Surrogate-model predictions

- BaZnO$_2$(10-10) covered by Zr$_3$AlN(010): ML-estimated r2SCAN+rVV10 (remark: this method failed a lab check: work of separation) work of separation per unit area 3.1 J/m²
- P4/mmm FePt(100) on R3m NiS(11-20): ML-estimated r2SCAN+rVV10 work of separation per unit area 2.8 J/m²
- LiZn(111) covered by TiGe$_2$(010): ML-estimated r2SCAN+rVV10 work of separation per unit area 1.6 J/m²
- La(111) on Ni2Si(101) (Co2Si structure): ML-estimated r2SCAN+rVV10 (remark: this method has passed no lab check, and failed one on pairs that react) interface separation energy 3.2 J/m²
- Cu(110) covered by TiSi(110): ML-estimated r2SCAN+rVV10 work of separation per unit area 3.3 J/m²
- AuSn(0001) covered by AuZn(100): ML-estimated r2SCAN+rVV10 work of separation per unit area 2.3 J/m²
- Pm-3n Nb3Pt(110) on P21/m HfSe3(001): ML-estimated r2SCAN+rVV10 (remark: this method failed a lab check: work of separation) work of separation per unit area 2.6 J/m²
- Fm-3m Cu(110) on Fm-3m Cs2SnCl6(110): ML-estimated r2SCAN+rVV10 (remark: this method failed a lab check: work of separation) work of separation per unit area 0.8 J/m²
- Cu$_2$ZnSiS$_4$(110) covered by CuInO$_2$(01-12): ML-estimated r2SCAN+rVV10 work of separation per unit area 0.6 J/m²
- Pm-3m LaCd(111) on Fm-3m Rb2Se(111): ML-estimated r2SCAN+rVV10 (remark: this method failed a lab check: work of separation) work of separation per unit area 0.9 J/m²
- SiC(100) (F-43m) covered by SrGa$_4$(112): ML-estimated r2SCAN+rVV10 (remark: this method failed a lab check: work of separation) work of separation per unit area 3 J/m²
- Pd(001)/TaN-terminated ε-Fe2N-structured Ta$_2$N(11−21) interface: ML-estimated r2SCAN+rVV10 (remark: this method has passed no lab check, and failed one on pairs that react) interface separation energy 4.6 J/m²
- Pnma SrSnO3(010) on C2/m Al2O3(100): ML-estimated r2SCAN+rVV10 work of separation per unit area 2.2 J/m²
- Pm-3m NbRh3(110) on Pnma LaGaO3(001): ML-estimated r2SCAN+rVV10 (remark: this method failed a lab check: work of separation) work of separation per unit area 2.4 J/m²
- Ge(110) covered by MoN(10-10): ML-estimated r2SCAN+rVV10 (remark: this method failed a lab check: work of separation) work of separation per unit area 2.3 J/m²
- Ir$_3$Si(101) covered by Ca(100): ML-estimated r2SCAN+rVV10 work of separation per unit area 3 J/m²
- cubic La(110) covered by Y$_3$Ge$_5$(001): ML-estimated r2SCAN+rVV10 work of separation per unit area 2.4 J/m²
- Pa-3 PdAs2(111) on P63/mmc V2AlC(0001): ML-estimated r2SCAN+rVV10 work of separation per unit area 3.8 J/m²
- bcc W(100) covered by NdGa$_2$(10-11): ML-estimated r2SCAN+rVV10 work of separation per unit area 3.9 J/m²
- tetragonal GeO$_2$(100) covered by Cu$_2$SnTe$_3$(010): ML-estimated r2SCAN+rVV10 (remark: this method failed a lab check: work of separation) work of separation per unit area 0.4 J/m²
- RbDyS$_2$(0001) covered by CaCrO$_4$(100): ML-estimated r2SCAN+rVV10 work of separation per unit area 0.3 J/m²
- Ba(110)/rock salt-structured NbC(001) interface: ML-estimated r2SCAN+rVV10 (remark: this method has passed no lab check, and failed one on pairs that react) interface separation energy 1.3 J/m²
- Pd(001) on SrF2(111) (fluorite structure): ML-estimated r2SCAN+rVV10 (remark: this method failed a lab check: a work of adhesion's change between two substrates) interface separation energy 0.6 J/m²
- P4/mmm MnIr(110) on P42/mnm IrO2(110): ML-estimated r2SCAN+rVV10 work of separation per unit area 3.5 J/m²
- Ag$_2$F(10-10) covered by Au(110): ML-estimated r2SCAN+rVV10 work of separation per unit area 1.7 J/m²
- hexagonal NbN(10-12) covered by Lu(0001): ML-estimated r2SCAN+rVV10 work of separation per unit area 4.6 J/m²
- FeGa$_3$(111) covered by CoSn(0001): ML-estimated r2SCAN+rVV10 (remark: this method failed a lab check: work of separation) work of separation per unit area 3.1 J/m²
- Ta(110) on PbWO4(001) (scheelite structure): ML-estimated r2SCAN+rVV10 (remark: this method failed a lab check: a work of adhesion's change between two substrates) interface separation energy 1.9 J/m²
- SbI$_3$(01-12) covered by bcc W(110): ML-estimated r2SCAN+rVV10 (remark: this method failed a lab check: work of separation) work of separation per unit area 2 J/m²
- Y$_3$Ge$_5$(011) covered by HfSiS(001): ML-estimated r2SCAN+rVV10 work of separation per unit area 0.8 J/m²
- Pm-3m TbZn(110) on P63/m Nb3Te4(10-10): ML-estimated r2SCAN+rVV10 work of separation per unit area 1.7 J/m²
- MgGeP$_2$(110) covered by HgCdO$_2$(100): ML-estimated r2SCAN+rVV10 work of separation per unit area 1.4 J/m²